Compound  Symmetry  Case  Functional  Remark  Result
TiV2Mo  Immm  (110) surface  ML-r2SCAN+rVV10  -  surface formation energy 2.83 J/m^2
MoTe2 monolayer contacted by HfSiS  -  -  ML-r2SCAN+rVV10 with HSE06 band edges  this method failed a lab check  n-type Schottky barrier height 1.00 eV
WTiLi2O6  No. 146  -  ML-r2SCAN meta-GGA  without LO-TO splitting  highest optical phonon frequency at Γ 895 cm-1
In0.75Al0.1875Ga0.0625P–Zn0.5Hg0.5Se heterointerface, pseudomorphic on In0.175Ga0.825As(001)  -  -  ML-HSE06 + SOC  this method failed a lab check  electron barrier from In0.75Al0.1875Ga0.0625P into Hg0.5Zn0.5Se -0.96 eV
tetragonal TiAl(110)/tetragonal AgInS2(101) Schottky contact  -  -  ML-r2SCAN+rVV10 with HSE06 band edges  this method failed a lab check  n-type Schottky barrier height 0.06 eV
Mn2La3O8  No. 166  (10-11) facet, from the bulk band edges  ML-HSE06 hybrid DFT  -  ionization energy 4.47 eV
TiZrPb2O6  No. 99  Nb substitutional on Zr (Nb_Zr)  ML-HSE06 hybrid DFT  further charges may be stable  donor level (+/0) above Ev 2.98 eV
CrLa2N4  No. 62  N-on-Cr antisite defect (N_Cr)  ML-HSE06 hybrid DFT  further charges may be stable  acceptor level (0/-) above Ev 1.83 eV
glassy Si–Te–Se (14 at.% Si, 30 at.% Te and 56 at.% Se)  -  -  an ML model of a learned potential  -  density 4.25 g/cm^3
Ni3CoFe2Mn3  No. 99  -  ML-r2SCAN meta-GGA  -  ωp 4.73 eV
CdCuAgSiSe4  No. 82  In substitutional on Cd (In_Cd)  ML-HSE06 hybrid DFT  further charges may be stable  donor level (+/0) above Ev 1.33 eV
MgSiP2  No. 33  -  ML-HSE06 hybrid DFT  -  electronic dielectric constant 7.38
VP2O6  No. 205  -  ML-r2SCAN meta-GGA  -  static εr 5.77
MnYAsO  No. 129  at a temperature of 300 K  ML-r2SCAN meta-GGA  -  lattice contribution to thermal conductivity in the isotopically pure limit 8.9 W/(m K)
glassy germanium hafnium gallium oxide (Hf/(Ge+Hf+Ga) = 0.23, Ga/(Ge+Hf+Ga) = 0.22)  -  -  ML-r2SCAN+rVV10  a learned potential made the glass  formation energy -2.22 eV per atom
Cu2InAlS4  No. 21  -  ML-r2SCAN meta-GGA  -  ΔEf -0.76 eV per atom